According to ML-DFT-r2SCAN, C₉H₁₃ClNO₂P (P1̄) has an electronic permittivity by r2SCAN of 2.7.
At the ML model of the study of a defect (r2SCAN, against HSE06's band edges) level, P on S's site in Cs4Cu2Cd5S8 (C2) (remark: further charges may be stable) shows a defect's formation energy in mid-gap, under the growth that favours it of 1.3 eV.
According to ML-DFT-r2SCAN, amorphous zinc gallium silicon oxide (Zn₀.₇₄Ga₀.₂Si₀.₀₆O₁.₁₆) (remark: a learned potential made the glass) has a static dielectric constant of 12.
According to ML-DFT-r2SCAN, KOCN (Cm) has an electronic permittivity by r2SCAN of 2.2.